Calculated results with some random noise added

approximate HSE06 predicts that a nearest-neighbor pair of an aluminum vacancy and germanium at an aluminum site in wurtzite AlN (remark: v_Al can rearrange into a lower defect) has a binding energy (positive if they attract) (Fermi level at mid-gap) of 2.03 eV.
approximate r2SCAN predicts that Ta migration by the vacancy mechanism in Cu (space group Fm-3m) (fcc, on Cu's site, paired with a vacancy of Cu) has a rate-limiting migration barrier (in all three dimensions) of 0.97 eV.
approximate HSE06 gives S on O's site next to interstitial H in monoclinic HfO2 (remark: a level of S_O–H_i may be missing) a binding energy (Fermi level at the conduction band's bottom) of 0.37 eV.
approximate HSE06 predicts that an interstitial Cu atom next to Zn at a site normally held by Al in α-Al2O3 (space group R-3c) (remark: Zn_Al–Cu_i can rearrange into a lower defect) has a location of ε(+1/0) above the valence band edge of 3.37 eV.
approximate HSE06 gives sulfur on the nitrogen site in cubic BN (remark: at or just beyond a band edge in HSE06) a position of the +1/-1 level above the VBM of 6.02 eV.
approximate HSE06 predicts that substitutional F on the S sublattice paired with a missing Mo atom in 2H-MoS2 (space group P63/mmc) has a binding energy (positive if they attract) (F_S(+1) + v_Mo(-1) → F_S–v_Mo(0)) of 2.16 eV.
approximate HSE06 gives C on Si's site next to a vacancy of Si in β-Si3N4 (remark: C_Si–v_Si can rearrange into a lower defect; v_Si can rearrange into a lower defect) a binding energy (positive if they attract) (C_Si(0) + v_Si(0) → C_Si–v_Si(0)) of 2.46 eV.
approximate HSE06 gives B_i with charge +3 in ZnS (zinc-blende) a migration barrier (in all three dimensions) of 1.22 eV.
approximate HSE06 predicts that the Sn_In-O_i complex in bixbyite In2O3 has a binding energy when E_F lies at the host's own trapped hole's level of -1.65 eV.
approximate HSE06 gives substitutional N on the O site paired with substitutional F on the O site at nearest-neighbour distance in m-ZrO2 a pair binding energy at total charge 0 of 0.56 eV.
approximate r2SCAN gives vacancy-mediated indium diffusion in NiSi2 (space group Fm-3m) (fluorite-type, on Ni's site, paired with a vacancy of Ni) (remark: In r2SCAN the search met a form with two or more host atoms on other elements' sites, 3.3 eV under the path's top) a migration barrier (in all three dimensions) of 3.75 eV.
approximate HSE06 gives the V_O defect adjacent to the Hf_Y substitutional defect in cubic Y2O3 (space group Ia-3) a thermodynamic +3/+2 level above the valence band of 2.38 eV.